Task: estimate the ML-r2SCAN+rVV10 result for NaAlBr3Cl (P1).
Answer: hole effective mass 4.2 m_e

Task: estimate the ML-r2SCAN+rVV10 result for Sn2Se3S (Pmmn).
Answer: hole effective mass 0.78 m_e

Q: What does ML-r2SCAN+U give for lithium manganese oxide (Li12MnO7) (R-3)?
A: The hole effective mass is 15.3 m_e.

Q: What does ML-DFT (r2SCAN) give for KNbTeO6 (P-31c)?
A: The hole effective mass is 7.2 m_e.

Q: What does ML-HSE06 with spin-orbit coupling where it matters, averaged at 300 K, over all directions give for ZnAlSbSe (R3m)?
A: The ⟨mh*⟩ (HSE06) is 0.33 m_e.

Q: What does ML-r2SCAN+rVV10 give for strontium tin oxide (SrSn4O6) (P31c)?
A: The hole effective mass is 1.29 m_e.

Q: What does ML-r2SCAN+U give for Na4Sr4Zn4Mo2O17 (P2/c)?
A: The hole effective mass is 3.6 m_e.

Task: estimate the ML-DFT (r2SCAN) result for Fr2CsZrOF5 (I4mm).
Answer: hole effective mass 4.4 m_e